Neural-network predictions for known or invented materials:

ML-DFT-r2SCAN run on TeAgAu₂Sn (No. 119) finished: L* = 78.9
ML-DFT-r2SCAN run on Sr₈PdAgAu₂ (No. 10) finished: DFT+SOC formation energy = -0.41 eV atom⁻¹
ML-DFT-r2SCAN run on Sc₂(CH₂)₃ (No. 167) finished: second-order elastic constant C44 = 25.1 GPa
ML-r²SCAN+rVV10 run on Te₃SeO₈ (001) (P1̄) covered by C (111) (Fd3̄m) finished: interface dipole potential = 0.63 eV